crystal & symmetry & case & functional & remark & result \\
\hline
Ga(NO$_{3}$)(OH)$_{2}$ & #4 & - & ML-r2SCAN+rVV10 & - & bulk modulus 43 GPa \\
SrTiO$_{3}$ & #2 & titanium-on-strontium antisite, growth conditions most conducive to defect formation & ML-r2SCAN with HSE06 band edges & further charges may be stable & defect formation energy at mid-gap -0.3 eV \\